Rough figures, taken from calculations and perturbed at random.

Approximate HSE06 hybrid DFT transition level below conduction band (0/-2) for the O_N-Be_B associate in cubic boron nitride (remark: at or just beyond a band edge in HSE06): about 0.52 eV.
In the case of the B_Si-Al_Si associate in alpha-quartz silica (remark: the host may rearrange around Al_Si–B_Si(+1); the host may rearrange around Al_Si–B_Si(0)), the transition level below conduction band (+1/0) from approximate HSE06 hybrid DFT is about 7.45 eV.
When the Sr_Zr-C_O associate in monoclinic zirconium dioxide is treated with approximate HSE06 hybrid DFT, the transition level below conduction band (0/-1) is about 2.41 eV.
For the transition level below conduction band (0/-2) for the V_Ga-Zn_Ga associate in cubic gallium antimonide (remark: the host may rearrange around Zn_Ga–v_Ga(0)), the approximate HSE06 hybrid DFT value is about 0.3 eV.
Property: transition level below conduction band (+1/0); system: the Mg_Si-Mg_Si associate in beta-silicon nitride (remark: the host may rearrange around Mg_Si–Mg_Si(+1); a lower state of Mg_Si–Mg_Si(+1) may be missing; the host may rearrange around Mg_Si–Mg_Si(0)); approximate HSE06 hybrid DFT value: 5.8 eV.
For the transition level below conduction band (-2/-3) of the Li_Al-Ca_Al associate in wurtzite aluminum nitride (No. 186), approximate HSE06 hybrid DFT yields about 2.99 eV.
The approximate HSE06 hybrid DFT result for the transition level below conduction band (+1/0) of the Be_i-Fe_Ga associate in wurtzite gallium nitride (No. 186) is about 0.5 eV.
Estimated transition level below conduction band (+5/+2) for the Hf_In-C_O associate in c-indium(III) oxide (remark: the host may rearrange around C_O–Hf_In(+5); C_O–Hf_In(+5) may not be converged; C_O–Hf_In(+2) has rearranged away from the named sites) (approximate HSE06 hybrid DFT): about -0.1 eV.
This section concerns S on O's site next to Sc on Hf's site in monoclinic HfO2 (P21/c) (remark: a level of S_O–Sc_Hf may be missing), whose transition level below conduction band (+3/+1) in approximate HSE06 hybrid DFT is 3.69 eV.
In approximate HSE06 hybrid DFT, the transition level below conduction band (0/-1) associated with the V_O-N_O associate in orthorhombic HfO2 (hafnia) (No. 29) (remark: a level of N_O–v_O may be missing) is about 1.8 eV.
For the transition level below conduction band (+2/+1) of the C_i-Ge_Si associate in 4H-silicon carbide, approximate HSE06 hybrid DFT yields about 2.9 eV.
According to approximate HSE06 hybrid DFT, the transition level below conduction band (-2/-3) for the Nb_Hf-Ca_Hf associate in monoclinic hafnia (No. 14) equals 0.59 eV.
